Machine-learning estimates, not calculations

Formula; Method; Remark; Work of separation [J/m²]
SrF2 (111)/Cs2PtCl6 (111) junction; ML-predicted r²SCAN+rVV10; -; 0.29
cubic TaN (100)/Ta2C (10-10) junction; ML-predicted r²SCAN+rVV10; -; 4.75
YGa2 (11-20)/Li2O (111) junction; ML-predicted r²SCAN+rVV10; this method failed a lab check: work of separation; 0.69
Fm-3m KCl(100) on Pm-3m KHgF3(100); ML-predicted r²SCAN+rVV10; -; 0.9
film of La (111) on brookite-type TiO2 (110); ML-predicted r²SCAN+rVV10; this method failed a lab check: a work of adhesion's change between two substrates; 2.35
BaO (100)/La4Ti3O12 (01-12) junction; ML-predicted r²SCAN+rVV10; -; 0.99
P4/mmm TiAlN2(001) [rock salt (100)] on Pm-3n Mo3Ge(100); ML-predicted r²SCAN+rVV10; -; 2.91
AgMg(110) on N-ended Ti3AlN(111) (antiperovskite structure); ML-predicted r²SCAN+rVV10; this method has passed no lab check, and failed one on pairs that react; 2.21